Estimates, from a fitted model

For each compound: ML-estimated electrical resistivity [microhm-centimetres]; ML-estimated thermal conductivity [W/(cm K)]; ML-estimated volume per atom [Å³ per atom]; ML-estimated melting point [K]
intermetallic YbMn0.2Rh0.8 | 37, 0.221, 20.1, 1293
intermetallic HfAu2 | 80, 0.109, 18.02, 2014
ZrGePd | 260, 0.056, 16.92, 1919
yttrium arsenide YAs2 | 150, 0.053, 21.8, 1601
Zr3SiC2 | 36, 0.278, 14.82, 2744
magnesium rhodium phosphide MgRhP (I4_1md) | 100, 0.091, 14.99, 1514
Co2OV4 | 130, 0.073, 11.62, 1731
hafnium indium copper carbide HfInCuC (P6_3/mmc) | 33, 0.257, 15.09, 1714
holmium silver boride Ho3AgB7 | 42, 0.238, 11.84, 2309
intermetallic Ni1.71Fe0.29Bi | 90, 0.093, 16.01, 1038
intermetallic ErBiAl | 74, 0.119, 25.0, 1546
Eu3FeN | 360, 0.0168, 25.5, 1103
calcium tin phosphide CaSnP | 49, 0.176, 25.6, 1346
intermetallic In3Nb | 54, 0.054, 20.9, 1433
hafnium titanium nitride Hf2TiN2 | 59, 0.205, 12.95, 2705
niobium cobalt tungsten oxide NbCoWO | 110, 0.063, 12.68, 1916
HfZrTaVSi4 | 68, 0.137, 15.75, 2177
TmPPd | 140, 0.0302, 17.40, 1870
iron nickel oxide FeNi3O | 78, 0.127, 10.87, 1412
aluminum chromium boride AlCr2B | 54, 0.257, 10.91, 1731
intermetallic AlAu | 15, 0.51, 16.86, 1170
praseodymium chromium antimonide PrCrSb3 | 110, 0.082, 24.5, 1299
S(CoB)2 | 77, 0.118, 9.97, 1491
intermetallic HoCuPd | 24, 0.325, 18.12, 1284